Learned estimates of DFT results (not first-principles results).

Formula	Space group	Case	Method	Remark	Result
Al$_{0.8125}$In$_{0.1875}$N/gallium nitride heterostructure on a (0001) In$_{0.125}$Ga$_{0.875}$N substrate	-	-	ML-HSE06 + SOC	this method failed a lab check	valence-band offset (Al$_{0.8125}$In$_{0.1875}$N minus GaN) -0.33 eV
rhombohedral Nb$_3$ScO$_8$	R3	-	ML-DFT (r2SCAN)	-	total (electronic + ionic) dielectric constant 31.0
tetragonal Pa$_2$LiRbTe$_5$	I4/mcm	-	ML-DFT (r2SCAN)	-	estimated band gap E$_g$ 0.00 eV
NbB12	Fm-3m	(110) surface	ML-DFT (r2SCAN)	-	work function 4.39 eV
orthorhombic Zr$_2$UN$_3$	Pnma	neutral N vacancy (V$_{\mathrm{N}}$), N-rich chemical potentials	ML-DFT (r2SCAN)	-	defect formation energy 3.86 eV
amorphous Si88Mo12 oxide	-	-	ML-DFT (r2SCAN)	a learned potential made the glass	ε$_s$ 4.34
orthorhombic Sr$_6$AsP$_2$	Pnnm	(100) surface	an ML model of the study of adsorption in HSE06+D4 (starting from r²SCAN+rVV10's structures)	-	HCOO adsorption energy (HSE06+D4) -3.75 eV
monoclinic ReCrLi$_4$O$_6$	C2	(10$\bar{2}$) surface	ML-r²SCAN+rVV10	-	γ$_{surf}$ 1.30 J/m2
Sc4MgB4ON2	R3m	-	ML-DFT (r2SCAN)	-	estimated band gap E$_g$ 0.00 eV
orthorhombic BiP$_7$Pd$_{16}$	Pnnm	-	ML-DFT (r2SCAN)	-	mean linear CTE at 300 K 12.3 ppm/°C
orthorhombic YSrON	Pbcm	-	ML-hybrid DFT (HSE06)	-	estimated band gap E$_g$ 2.37 eV
orthorhombic Cd$_2$Rb$_2$KCs$_3$F$_{10}$	Immm	-	ML-DFT (r2SCAN)	-	electronic part of the relative permittivity at the r²SCAN level 2.23
4H-SiC(000$\bar{1}$) contacted by VPd$_2$	-	-	ML-DFT (r2SCAN)	-	interfacial energy 1.07 J/m2
orthorhombic AlInP$_2$	Pmc2$_1$	(010) surface	ML-r²SCAN+rVV10	-	VBM depth below vacuum 5.52 eV
gallium nitride (0001) contacted by ErAu	-	-	ML-DFT (r2SCAN)	-	interfacial energy 0.61 J/m2
SrSiAs2	I-42d	Si on As's site	ML-r²SCAN+rVV10 with HSE06 band edges	further charges may be stable	(+1/0) level relative to the valence band maximum 0.10 eV
monoclinic VLiRb$_2$Cl$_6$	C2/m	-	ML-r²SCAN+U and HSE06	-	high-frequency dielectric constant 2.87
P-6m2 NbN(10-10) on P4/nmm SnO(001)	-	-	ML-r²SCAN+rVV10	this method failed a lab check	work of separation (WoS) 0.57 J/m2
glassy 72.6ZrO$_2$·27.4Bi$_2$O$_3$	-	-	ML-DFT (r2SCAN)	a learned potential made the glass	ε$_s$ 25.6
rhombohedral ZnCu$_2$RuY$_4$	R$\bar{3}$m	(02$\bar{2}$1) surface	ML-DFT (r2SCAN)	-	work function 3.08 eV
triclinic PdHgRb$_2$F$_6$	P$\bar{1}$	-	ML-DFT (r2SCAN)	-	hole mass 2.41 m₀
tetragonal ZnGe$_4$N$_6$	P4$_2$/mbc	-	ML-hybrid DFT (HSE06)	-	enthalpy of formation -0.05 eV/atom
tetragonal Al$_2$AgLi$_2$	I4$_1$/amd	-	ML-PBEsol + SOC	-	electrical resistivity at 300 K 9.6 μΩ-cm
tetragonal Zn$_4$Cd$_8$Hf$_3$PbTe$_{16}$	I$\bar{4}$	-	ML-HSEsol	-	enthalpy of formation -0.51 eV/atom
orthorhombic Cs$_4$Br$_3$Cl	Cmmm	-	ML-hybrid DFT (HSE06)	-	estimated band gap E$_g$ 5.61 eV
monoclinic SbSc$_7$B$_{24}$O$_{48}$	C2	-	ML-DFT (r2SCAN)	-	bulk elastic modulus 59 GPa
monoclinic magnesium triflate	P2$_1$/m	-	ML-r²SCAN+rVV10	-	conduction-band effective mass 1.60 m₀
β-Al$_{0.25}$In$_{0.25}$Ga$_{1.5}$O$_3$/β-Al$_{0.75}$In$_{0.5}$Ga$_{0.75}$O$_3$ heterostructure on a (010) β-AlIn$_{0.5}$Ga$_{0.5}$O$_3$ substrate	-	-	an ML model of a dielectric-dependent hybrid + SOC	this method failed a lab check	conduction-band offset (β-Al$_{0.75}$In$_{0.5}$Ga$_{0.75}$O$_3$ minus β-Al$_{0.25}$In$_{0.25}$Ga$_{1.5}$O$_3$) 0.01 eV
cubic Al$_3$GaSb$_4$	P$\bar{4}$3m	Sn on the Sb site (Sn$_{\mathrm{Sb}}$)	ML-hybrid DFT (HSE06)	further charges may be stable	(0/-1) level relative to the valence band maximum 0.11 eV
glassy As$_{66}$Te$_3$Se$_{23}$S$_8$	-	-	ML-r²SCAN+D3	a learned potential made the glass	formation energy 0.05 eV/atom
tetragonal GaZn$_2$LiSe$_4$	I$\bar{4}$2m	temperature: 300	ML-r²SCAN+rVV10	-	r2SCAN-BTE orientationally averaged lattice thermal conductivity at 300 K in the isotopically pure limit 11.6 W/m·K
TlAgTe2	P4/nmm	(100) surface	ML-r²SCAN+rVV10	-	work function 4.80 eV